Rough figures, taken from calculations and perturbed at random.

In this work, the (3+/+) CTL above the VBM for the Sn–Al complex (Sn(Zn)–Al(Zn)) in wurtzite ZnO at the approximate PBE0 level is about 1.75 eV.
The approximate r2SCAN+rVV10 work of separation W_sep for Pm-3m YAg(110) on I4/mmm Sr2ZnN2(001) (remark: this method failed a lab check: work of separation) is about 1.66 J m-2.
In the approximate r2SCAN description of Sn substituting for Al or In at the In0.5Al0.5As/InP(001) interface (at a coverage of 0.72 × 10¹⁴ atoms cm⁻²), the segregation energy E_seg from the InP interior is about -0.03 eV.
For a system consisting of O in Cu at 600 K, the approximate r2SCAN grain boundary segregation free energy is -1.0 eV.
Entry for the Sn–Hf complex (Sn(Si)–Hf(Si)) in alpha-quartz SiO2 (#154) (remark: the host may rearrange around Hf_Si–Sn_Si(-1)): approximate PBE0 (0/−) CTL above the VBM = about 6.2 eV.
For F on O's site next to a vacancy of Hf in HfZrO4 (Pc, an ordered alloy) (remark: F_O–v_Hf(+1) can rearrange into a lower defect; the host may rearrange around F_O–v_Hf(+1); the host may rearrange around F_O–v_Hf(0); F_O–v_Hf can rearrange into a lower defect), approximate HSE06 gives the (+/0) CTL below the CBM as 4.5 eV.
The electron injection barrier obtained with approximate r2SCAN with HSE06 band edges for a WC contact on InAlAs2(001) (remark: this method failed a lab check: a barrier's change between two contacts on one III–V crystal; this method failed a lab check: a barrier's change between two nitrides or other such compounds on Si or Ge) is 0.40 eV.
What does approximate r2SCAN+rVV10 give for the work of separation W_sep of P21/c Ba2Bi2O5(10-1) on Fd-3m C(111)? 0.95 J m-2.
